Estimates for ideal, clean interfaces

- film of tetragonal Ni<sub>3</sub>P(110) on cubic ZnSe<sub>2</sub>(110): estimated r2SCAN+rVV10 (remark: this method failed a lab check: work of separation) interface separation energy 1.44 J m-2
- film of fcc Pd(100) on trigonal AgScSe<sub>2</sub>(10-14): estimated r2SCAN+rVV10 (remark: this method failed a lab check: work of separation) interface separation energy 2.04 J m-2
- TiN(001) on NaF(001): estimated r2SCAN+rVV10 (remark: this method failed a lab check: a work of adhesion's change between two substrates) work of interfacial separation per unit area 0.4 J m-2
- film of orthorhombic BaMgF<sub>4</sub>(010) on rhombohedral TlBiS<sub>2</sub>(10-14): estimated r2SCAN+rVV10 interface separation energy 0.51 J m-2